Calculated results with some random noise added

## polar orthorhombic hafnium oxide (Pca2_1, no. 29), vacancy-mediated silicon diffusion on the hafnium sublattice, q = -4
approximate DFT-r2SCAN results
migration energy along [1 0 0]: 3.67 eV

## alpha-alumina, germanium–titanium complex (Ge_Al–Ti_Al)
approximate DFT-HSE06 results
remark: some electrons of Ge_Al–Ti_Al(-3) may be the host's own
(3-/4-) defect level above the top of the valence band: 7.52 eV